Approximate values from a learned model for materials that may not exist.

ML-r2SCAN+rVV10 gives the I-42d AgAlTe$_{2}$(101)/Pm-3m SrTiO$_{3}$(100) interface (remark: this method failed a lab check) a work per unit area to separate the interface into two free surfaces of 0.74 J/m2.
ML-r²SCAN gives the (20-3) surface of ZnZr3C2N2 (C2/m) a vacuum work function of 3.72 eV.